crystal; symmetry; case; theory; remark; result
Ba3Sr3ZnGa2; Immm; -; ML-r2SCAN; -; ΔHf -0.21 eV per atom
zinc (Zn); Fm3̄m, no. 225; dilute-limit Pd incorporation; ML-r2SCAN; -; ΔH_sol (elemental solute reference) -0.98 eV
cobalt(0001)–PdCoO₂(011̄2) (delafossite type) interface; -; -; ML-r2SCAN+rVV10; this method failed a lab check; ideal work of separation (W_sep) 2.57 J/m^2
Al4Si13O32; P1; -; ML-r2SCAN; without LO-TO splitting; highest optical phonon frequency at Γ 1262 cm⁻¹